Estimates for ideal, clean interfaces

[ML-estimated r²SCAN+rVV10] interface between CuZn (110) and Ta₂O₅ (100) (remark: this method failed a lab check: a work of adhesion's change between two substrates): work of interfacial separation per unit area = 0.75 J m-2
[ML-estimated r²SCAN+rVV10] Fm3̄m Ir (100)/Pm3̄m NbRh₃ (110) junction: interface separation energy = 5.9 J m-2